Sc$_5$Si$_3$–Si(100) interface, with N segregated at the interface; ML-r²SCAN with HSE06 band edges (remark: this method failed a lab check); n-type SBH: 0.2 eV
NbN–6H-SiC(0001) interface; ML-r²SCAN with HSE06 band edges (remark: this method failed a lab check); n-type SBH: 1.2 eV
YGa$_2$–AlGaN$_2$(10-10) interface; ML-r²SCAN with HSE06 band edges (remark: this method failed a lab check); n-type SBH: 1.7 eV
RhSi–AlGaSb$_2$(110) interface; ML-r²SCAN with HSE06 band edges (remark: this method failed a lab check); n-type SBH: 0.4 eV